Machine-learning estimates for materials that may not exist (not calculations):

Within ML-r2SCAN+rVV10, amorphous Si84Zr16 oxide (remark: a learned potential made the glass) is found to have a formation energy E$_{f}$ of -3.06 eV per atom. amorphous Si85La8Ti7 oxynitride with 35% N was studied in ML-r2SCAN+rVV10 (remark: a learned potential made the glass), where its formation energy E$_{f}$ equals -2.32 eV per atom. Within ML-r2SCAN+rVV10, amorphous Si66B34 oxynitride with 37% N (remark: a learned potential made the glass) is found to have a formation energy E$_{f}$ of -2.06 eV per atom. Within ML-r2SCAN+rVV10, amorphous Hf$_{0.37}$Mg$_{0.32}$B$_{0.2}$Al$_{0.11}$O$_{0.795}$N$_{0.487}$ (remark: a learned potential made the glass) is found to have a formation energy E$_{f}$ of -2.47 eV per atom.